Machine-learning estimates, not calculations

| formula | method | remark | interfacial work of separation [J/m²] |
|---|---|---|---|
| Ta(110) on a tetragonal HfO$_2$(100) substrate | estimated r2SCAN+rVV10 | this method failed a lab check: work of separation | 2.1 |
| PdCoO$_2$(0001) on a Mg(10$\bar{1}$0) substrate | estimated r2SCAN+rVV10 | - | 4.7 |